Surrogate-model predictions

According to estimated r²SCAN+rVV10, Im-3m Cs(111) on P63mc CdS(0001)B (remark: this method failed a lab check: work of separation) has a work of separation (WoS) of 1.2 J/m^2.

According to estimated r²SCAN+rVV10, Cmcm Hf3AlN(001) on Fm-3m Ag(111) has a work of separation (WoS) of 2.46 J/m^2.

At the estimated r²SCAN+rVV10 level, a P6₃/mmc Mg (0001)/I4̄2m Ag₂ZnSnS₄ (103) junction (remark: this method failed a lab check: work of separation) shows a work of separation (WoS) of 1.37 J/m^2.

According to estimated r²SCAN+rVV10, the interface between Ru (0001) and NiGe (011) (remark: this method has passed no lab check, and failed one on pairs that react) has an interfacial cleavage energy of 3.21 J/m^2.

At the estimated r²SCAN+rVV10 level, R-3m SrCN2(01-12) on Pmc21 ScAlN2(110) [wurtzite (10-10)] shows a work of separation (WoS) of 1.24 J/m^2.

At the estimated r²SCAN+rVV10 level, a Pm3̄m SrHg (110)/Pbcm CaNb₂O₄ (100) junction (remark: this method failed a lab check: work of separation) shows a work of separation (WoS) of 1.05 J/m^2.

According to estimated r²SCAN+rVV10, an I4₁/amd Mo₂N (001)/P6/mmm VB₂ (101̄2) junction has a work of separation (WoS) of 4.85 J/m^2.

According to estimated r²SCAN+rVV10, a P2₁/c HfO₂ (111)/P2/c InNbO₄ (010) junction has a work of separation (WoS) of 1.38 J/m^2.

According to estimated r²SCAN+rVV10, a Cmcm ScGe (001)/F4̄3m AgI (110) junction (remark: this method failed a lab check: work of separation) has a work of separation (WoS) of 0.99 J/m^2.

At the estimated r²SCAN+rVV10 level, a Pm3̄m CuAu₃ (110)/Fm3̄m BaO (100) junction (remark: this method failed a lab check: work of separation) shows a work of separation (WoS) of 1.27 J/m^2.

At the estimated r²SCAN+rVV10 level, an I4/mcm TiSb₂ (110)/P4/mmm BaNb₇O₉ (001) junction shows a work of separation (WoS) of 0.93 J/m^2.

According to estimated r²SCAN+rVV10, P213 CoSi(100) on Pmn21 AgCd2GaS4(100) (remark: this method failed a lab check: work of separation) has a work of separation (WoS) of 1.33 J/m^2.

At the estimated r²SCAN+rVV10 level, a Fm3̄m MnSe (100)/C2/m PaOBr₃ (101̄) junction shows a work of separation (WoS) of 0.37 J/m^2.

According to estimated r²SCAN+rVV10, an I4/mmm PbF₄ (001)/I4̄2m Cu₂CdGeTe₄ (001) junction has a work of separation (WoS) of 1.45 J/m^2.

At the estimated r²SCAN+rVV10 level, an I4/mmm La₂BiO₂ (103)/P6₃/mmc Na₃Sb (101̄0) junction (remark: this method failed a lab check: work of separation) shows a work of separation (WoS) of 0.64 J/m^2.

At the estimated r²SCAN+rVV10 level, a R3̄ BaSnF₆ (011̄2)/I4̄2d CuBSe₂ (110) junction shows a work of separation (WoS) of 0.45 J/m^2.

According to estimated r²SCAN+rVV10, a Fm3̄m Fe₃Al (100)/Fm3̄m Ba₂MgWO₆ (100) junction (remark: this method failed a lab check: work of separation) has a work of separation (WoS) of 3.15 J/m^2.

At the estimated r²SCAN+rVV10 level, a F4̄3m AlAs (100)/Fm3̄m BaTe (100) junction shows a work of separation (WoS) of 0.72 J/m^2.

At the estimated r²SCAN+rVV10 level, a P6₃/mmc Lu (101̄0)/P4₂/n Zr₃Si (100) junction shows a work of separation (WoS) of 3.08 J/m^2.

At the estimated r²SCAN+rVV10 level, P-6m2 WN(0001) on P63mc CdS(0001)A (remark: this method failed a lab check: work of separation) shows a work of separation (WoS) of 2.55 J/m^2.

At the estimated r²SCAN+rVV10 level, a Pnma LaAsTe (101)/R3̄m Sr₂NI (112̄0) junction shows a work of separation (WoS) of 1.08 J/m^2.

According to estimated r²SCAN+rVV10, an Im3̄m Li (100)/Pm3̄m SrMg (110) junction has a work of separation (WoS) of 0.94 J/m^2.

At the estimated r²SCAN+rVV10 level, Fm-3m Pd(111) on I4/mmm Ba2HfS4(001) (remark: this method failed a lab check: work of separation) shows a work of separation (WoS) of 1.47 J/m^2.

At the estimated r²SCAN+rVV10 level, a R3̄m Sr₃V₂O₈ (0001)/P3̄m1 CaO₂H₂ (0001) junction shows a work of separation (WoS) of 0.78 J/m^2.